At the ML-RPBE level, the (100) surface of FeO (Fm-3m) shows an adsorption energy of H by RPBE of 0.25 eV.

According to ML-RPBE, the (10-10) surface of Y5In3 (P63/mcm) has an adsorption energy of O by RPBE of -3.42 eV.

According to an ML model of the study of adsorption in HSE06+D4 (starting from r2SCAN's structures), Ba2CeIrO6(111) surface (Fm-3m) has an adsorption energy of CO by HSE06+D4 of -2.15 eV.

According to ML-BEEF-vdW, on RPBE's structures, Ta3As(110) surface (Pm-3n) has an adsorption energy of N by BEEF-vdW of -2.32 eV.

According to ML-r2SCAN meta-GGA, YPd5Si3(100) surface (Pnma) has an adsorption energy of O by r2SCAN of -1.47 eV.

According to ML-RPBE, the (01-12) surface of CaHgO2 (R-3m) has an adsorption energy of OH by RPBE of 1.87 eV.

At the ML-RPBE level, the (001) surface of Np5Se6S2 (P21) shows an adsorption energy of H by RPBE of 0.26 eV.

At the ML-BEEF-vdW, on RPBE's structures level, the (100) surface of LaS2 (P21/c) shows an adsorption energy of CH3 by BEEF-vdW of 1.50 eV.

According to an ML model of the study of adsorption in HSE06 (starting from r2SCAN's structures), FeRhSb4(012) surface (P-1) has an adsorption energy of O by HSE06 of 0.90 eV.

At the ML-r2SCAN meta-GGA level, RbSn3Te4(131) surface (Cmmm) shows an adsorption energy of O by r2SCAN of 0.95 eV.

According to ML-r2SCAN meta-GGA, Ni2IrAu(11-20) surface (P-3m1) has an adsorption energy of F by r2SCAN of -0.45 eV.

At the ML-RPBE level, PrFeN2(113) surface (Amm2) shows an adsorption energy of C by RPBE of 2.51 eV.